At the ML-DFT (r2SCAN) level, Sc3S4 [Fd-3m] shows a Drude plasma frequency of 3.0 eV.
At the ML-r2SCAN+rVV10, from the Fermi surface level, BiPd6Zr [R3m] shows a directionally averaged Drude plasma energy of 3.3 eV.
According to ML-r2SCAN+rVV10, NiY2 [C2/m] has a Drude plasma frequency of 2.5 eV.
According to ML-DFT (r2SCAN), Mo2FeTa2 [Immm] has a Drude plasma frequency of 4.1 eV.
At the ML-DFT (r2SCAN) level, Co2Mg2Y7 [Imm2] shows a Drude plasma frequency of 1.5 eV.
At the ML-DFT (r2SCAN) level, In4Zn8Ca6Ba5 [R-3m] shows a Drude plasma frequency of 1.9 eV.
At the ML-DFT (r2SCAN) level, Mg2LaGe [P4/nmm] shows a Drude plasma frequency of 3.0 eV.
According to ML-DFT (r2SCAN), K5Cr8S16 [R-3m] has a Drude plasma frequency of 0.7 eV.
According to ML-DFT (r2SCAN), Ir6Cu6Fe8Ga3 [R-3m] has a Drude plasma frequency of 3.7 eV.
At the ML-DFT (r2SCAN) level, SnPd5Si [P4/mmm] shows a Drude plasma frequency of 3.7 eV.
According to ML-DFT (r2SCAN), Ga2Pt8Y [Cmmm] has a Drude plasma frequency of 3.9 eV.
At the ML-r2SCAN+rVV10 level, Y8CAs3Te4 [P-6c2] shows a Drude plasma frequency of 2.9 eV.
According to ML-r2SCAN+rVV10, Cu3In5Sc8Ba2N6 [Immm] has a Drude plasma frequency of 2.6 eV.
At the ML-DFT (r2SCAN) level, HoCa3SrBa2 [P63mc] shows a Drude plasma frequency of 1.3 eV.
At the ML-r2SCAN, from the Fermi surface level, Mg3Fe4Pt [P3212] shows a directionally averaged Drude plasma energy of 3.6 eV.
According to ML-DFT (r2SCAN), CaMn3Ba4 [R-3m] has a Drude plasma frequency of 1.7 eV.